Estimates for ideal, clean interfaces

When Pnnm ruthenium diarsenide (010) grown on F-43m ZrCoBi(110) is calculated with ML-r2SCAN+rVV10, the work per unit area to separate the interface into two free surfaces is 1.93 J/m2.